Estimates for ideal, clean interfaces

At the ML-estimated r2SCAN+rVV10 level, orthorhombic BaI2(101) deposited on cubic HfO2(110) shows a work of separation of 0.71 J/m².
At the ML-estimated r2SCAN+rVV10 level, tetragonal GeO2(100) deposited on orthorhombic BaZnF4(010) shows a work of separation of 0.83 J/m².
At the ML-estimated r2SCAN+rVV10 level, Pd(111) on HfC(001) (rock salt structure) (remark: this method has passed no lab check, and failed one on pairs that react) shows a work of separation of 3.19 J/m².
At the ML-estimated r2SCAN+rVV10 level, rhombohedral PdCoO2(0001) deposited on FeSi-type PdGa(100) shows a work of separation of 3.99 J/m².